Estimated by a model fitted to DFT

cubic ScPt(111)/body-centered cubic Ta(110) junction / surrogate r2SCAN+rVV10 / work of separation W_sep: 3.62 J/m^2
cubic RbBr(100)/trigonal SrZn2P2(0001) junction / surrogate r2SCAN+rVV10 / work of separation W_sep: 0.37 J/m^2
TaN(10-10) (P-6m2)/orthorhombic BaZnOS(010) junction / surrogate r2SCAN+rVV10 (remark: this method failed a lab check: work of separation) / work of separation W_sep: 0.41 J/m^2
Fm-3m ZrO2(110) on P2/c Lu2WO6(001) / surrogate r2SCAN+rVV10 / work of separation W_sep: 3.17 J/m^2
orthorhombic Sr3P4(110)/cubic RbF(100) junction / surrogate r2SCAN+rVV10 / work of separation W_sep: 0.51 J/m^2
orthorhombic Zr3AlN(001)/body-centered cubic Ta(110) junction / surrogate r2SCAN+rVV10 / work of separation W_sep: 3.7 J/m^2
tetragonal Ba3SiO5(112)/orthorhombic Ca2Si(011) junction / surrogate r2SCAN+rVV10 / work of separation W_sep: 1.6 J/m^2
cubic LaPd3(111)/zinc-blende BN(111)B junction / surrogate r2SCAN+rVV10 (remark: this method failed a lab check: work of separation) / work of separation W_sep: 2.86 J/m^2
hexagonal ZrB2(0001)/rock-salt NbN(100) junction / surrogate r2SCAN+rVV10 / work of separation W_sep: 3.55 J/m^2
Ag(001)–Li-terminated LiAlO2(101) (γ-LiAlO2 type) interface / surrogate r2SCAN+rVV10 (remark: this method failed a lab check: a work of adhesion's change between two substrates) / work of separation W_sep: 0.5 J/m^2
Cu3Au-type NbIr3(100)/tetragonal Sr2TiO4(001) junction / surrogate r2SCAN+rVV10 (remark: this method failed a lab check: work of separation) / work of separation W_sep: 2.53 J/m^2
Cmcm CaTi2O4(010) on Im-3m Nb(110) / surrogate r2SCAN+rVV10 / work of separation W_sep: 2.75 J/m^2